{"compound": "HgGa₂Si₆Se₂", "space_group": "R-3m, #166", "method": "ML-HSEsol", "estimated band-gap energy [eV]": 1.3}
{"compound": "Ag2MgGeS4", "space_group": "Pna21", "method": "an ML model of an optimally tuned hybrid with spin-orbit coupling", "estimated band-gap energy [eV]": 3.1}
{"compound": "lithium gallium bromide LiGaBr₃", "space_group": "P2₁/m, #11", "method": "ML-DFT-HSE06", "estimated band-gap energy [eV]": 4.2}
{"compound": "HgZn₄Se₄S", "space_group": "Imm2, #44", "method": "ML-DFT-HSE06", "estimated band-gap energy [eV]": 1.9}
{"compound": "CdHg₂Ge₄S₁₂", "space_group": "P2₁/c, #14", "method": "ML-DD-r²SCANH with spin-orbit coupling", "estimated band-gap energy [eV]": 3.2}
{"compound": "La₅Si₃Te", "space_group": "R3m, #160", "method": "ML-DFT-HSE06", "estimated band-gap energy [eV]": 0.0}
{"compound": "RbRuH₂Cl₈", "space_group": "P-1, #2", "method": "ML-DFT-HSE06", "estimated band-gap energy [eV]": 1.8}
{"compound": "RbInWO4BrCl", "space_group": "Cmce", "method": "ML-DFT-HSE06", "estimated band-gap energy [eV]": 4.6}
{"compound": "magnesium ruthenium bismuth oxide MgRuBiO₆", "space_group": "P4₂nm, #102", "method": "ML-DFT-HSE06", "estimated band-gap energy [eV]": 1.5}
{"compound": "GaTe₂Se", "space_group": "Pnnm, #58", "method": "ML-DFT-HSE06", "estimated band-gap energy [eV]": 0.7}
{"compound": "silver bismuth fluoride Ag₂BiF₇", "space_group": "P2₁/c, #14", "method": "ML-DFT-HSE06", "estimated band-gap energy [eV]": 2.1}
{"compound": "Pt2O3Se", "space_group": "C2/m", "method": "ML-DFT-HSE06", "estimated band-gap energy [eV]": 1.8}